Output of a DFT surrogate (not calculations):

formula & space group & functional & result \\
\hline
Hf3CuZn2 & P4/mmm & ML-r2SCAN, from the Fermi surface & average unscreened plasma frequency 3.27 eV \\
tetragonal Ca$_4$Ga$_3$As$_3$Rh$_8$Au$_2$ & No. 139 & ML-DFT (r2SCAN) & ω$_p$ 3.23 eV \\
monoclinic Ge$_2$MnScGa$_6$ & No. 14 & ML-r2SCAN+U & ω$_p$ 2.84 eV \\
tetragonal Mn$_2$V$_5$ & No. 139 & ML-DFT (r2SCAN) & ω$_p$ 4.37 eV \\